Provenance: each value below was estimated by a machine-learned model emulating the named method, and none was calculated or measured. Some random noise has been added.

Method: ML-r²SCAN+rVV10; property: relaxed adhesion energy (work per area to split the interface, minimized over which surface keeps the impurity); structure: Ag(001) on Ti2N(101) with manganese at a dose of 5.3e14 cm^-2 trapped beneath the film (remark: this method has passed no lab check, and failed one on pairs that react); value: 2.9 J m⁻².
ML-r²SCAN+rVV10 work of adhesion (energy per area to part the interface into relaxed surfaces, leaving the impurity where the energy is lower) for the Ru(0001)/baddeleyite-structured HfO2(111) interface after the addition of chlorine at a coverage of 1/4 ML (remark: this method failed a lab check: a work of adhesion's change between two substrates): 0.44 J m⁻².
[ML-r²SCAN+rVV10] The relaxed separation work (lower of the values for leaving the impurity on the film or on the substrate) for a film of NiAl(110) on B-terminated ZrB2(0001) with boron impurities at 1.2e15 cm⁻² at the interface (remark: this method has passed no lab check, and failed one on pairs that react) is 3.3 J m⁻².
For the In(101)/α-cristobalite-structured SiO2(101) interface with nitrogen at 0.22 monolayer coverage (remark: this method failed a lab check: a work of adhesion's change between two substrates), the separation energy per unit area (after relaxation, impurity kept on the side that minimizes the energy) expected from ML-r²SCAN+rVV10 is 0.26 J m⁻².
Modelling an interface holding 1.1e15 oxygen atoms per square centimetre between Ag(111) and ReB2(11-20) (remark: this method has passed no lab check, and failed one on pairs that react) with ML-r²SCAN+rVV10, one finds that the work of separation after relaxation is about 1.2 J m⁻².
The ML-r²SCAN+rVV10 data give the film-substrate work of separation (including relaxation, with the impurity remaining on the surface where it is more stable) for the interface between Cr(110) and Pd2Si(11-21) containing 12.2 carbon atoms per square nanometre (remark: this method has passed no lab check, and failed one on pairs that react) as 1.63 J m⁻².
The ML-r²SCAN+rVV10 result for the interfacial work of separation (both surfaces relaxed, impurity retained by the one that binds it more strongly) of a layer of NiAl(110) on a substrate of YF3(010) with 3.6 sulfur atoms per square nanometre sandwiched between them (remark: this method failed a lab check: a work of adhesion's change between two substrates) is 0.4 J m⁻².
ML-DFT-r2SCAN relaxed work of separation (impurity left on the energetically preferred surface) for an interface holding sulfur at a coverage of 0.27 ML between Ti(0001) and HfC(001) (remark: not checked against measurements): about 2.4 J m⁻².
For the interfacial work of separation of HfC(001) coated with Ta(110), with 5.6 fluorine atoms per square nanometre at the boundary (remark: this method has passed no lab check, and failed one on pairs that react), ML-r²SCAN+rVV10 yields 1.3 J m⁻².
With the ML-DFT-r2SCAN functional, the relaxed interfacial work of separation for an interface holding a sheet density of 5.2e14 hydrogen atoms per cm² between W(110) and Ti2N(111) (remark: not checked against measurements) works out to about 2.5 J m⁻².
